Estimates, from a fitted model

For each compound: ML-estimated linear thermal expansion coefficient [10⁻⁶/K]; ML-estimated atomic volume [Å³ per atom]
EuCrP2O8 9, 12.1
Pd3Zr5 [P63/mcm, hexagonal] 11, 19.7
O11Pr2W4 7.6, 12.9
TiC0.29N0.71 [Fm-3m, cubic] 9, 9.8
SrNi2Sn 15, 21
Be3Al2Sn3O12 [Ia-3d, cubic] 6.0, 9.8
InAlN2 4.5, 12.6
Zn0.3Cu1.7 17, 12.1
Ga3NdS6 11, 22
Ba2Li2Ge2O7 13, 14.6
Y0.88Gd0.12H3O3 15, 8.8
HfCsCl5 29, 31
Eu0.4Ca0.6 26, 45
Co0.3Ba0.7Mo2O4 10, 12.7
Ti2AlC0.86N0.14 8, 13.7
Zn9Ba3PN7 12, 15.6
Sc2Ca3Si3S12 11, 22
CuI2 23, 32
K24Sb136 21, 35
F 44, 15.2
HgCu3Cd3Na6S10 18, 22
Rb4Hf5O12 7.7, 15.3
NdS9V10 12, 15.3
O25Sr8Ti7Zn3 11, 12.1
CoTlNbC 10, 14.5
Al15Ge4Cd3 17, 18.9
Nd6SiGe6O23 7.1, 13.3
RbHS [Pnma, orthorhombic] 29, 25
Pd3Re 9, 14.4
Ir2Ni2O7 7.4, 10.2
Ni14GaGd2La2 12, 14.8
PtO3 10, 11.3